Read every value below as a machine-learned estimate of what the stated method would give, not as a calculation or measurement. Some random noise has been added.

Result for Pt on Al's site next to S on N's site in wurtzite AlN (P63mc), estimated HSE06 level, binding energy of the complex for neutral defects (energy released on pairing): 2.1 eV.
Property: work of separation (relaxed, with the impurity staying on whichever surface gives the lower energy); system: tungsten(110) bonded to rock salt-structured hafnium carbide (001) with 0.58 ML of titanium in between (remark: this method has passed no lab check, and failed one on pairs that react); estimated r2SCAN+rVV10 value: about 3.2 J/m2.
The predicted binding energy (positive if they attract) (between neutral defects) for a V_Al-Pt_i pair in rhombohedral lanthanum aluminum oxide, using estimated HSE06, is about 8.8 eV.
Here the relaxed separation work (lower of the values for leaving the impurity on the film or on the substrate) for an overlayer of rhodium(001) on δ-MoN-structured molybdenum mononitride (10-11) with 0.17 ML of fluorine at the buried interface (remark: this method has passed no lab check, and failed one on pairs that react) is given by estimated r2SCAN+rVV10 as 2.6 J/m2.
Estimated r2SCAN+rVV10 | an overlayer of molybdenum(110) on thortveitite-structured yttrium disilicate (110) with 0.91 ML of carbon at the buried interface (remark: this method failed a lab check: a work of adhesion's change between two substrates) | interfacial work of separation | about 0.30 J/m2
Note that the estimated r2SCAN bulk-to-interface transfer energy (dopant energy at the best interface site minus that in the semiconductor) for interstitial chlorine at the buried interface of TiCu-covered silicon(001) (remark: an idealized interface) is -3.88 eV.
Our estimated r2SCAN estimate of the relaxed separation work (lower of the values for leaving the impurity on the film or on the substrate) for AgMg(110) on orthorhombic perovskite-structured lanthanum scandate (100) with 8.7e14 fluorine atoms per square centimetre trapped beneath the film (remark: not checked against measurements) is about 1.18 J/m2.
For the segregation energy (minimum dopant energy over interface sites minus its energy within the semiconductor) of a substitutional bismuth atom at the junction of CaGe and silicon(001) (remark: an idealized interface), estimated r2SCAN yields -1.93 eV.
Result for the Sb-Mo pair (Sb(As)–Mo(Ga)) in GaAs, estimated HSE06 level, binding energy E_b for neutral defects (isolated defects minus complex): 0.40 eV.
